Within ML-r2SCAN meta-GGA, Fr3AlH6 (Fm-3m) is found to have a static dielectric constant of 9.1.

gunningite (ZnSO4·H2O) was studied in ML-r²SCAN+U and HSE06, where its static dielectric constant equals 7.4.

Within ML-HSE06 hybrid DFT, RbTi2V2AgO10 (P212121) is found to have a static dielectric constant of 19.7.

BaCaSiO4 (P3m1) was studied in ML-r2SCAN meta-GGA, where its static dielectric constant equals 13.9.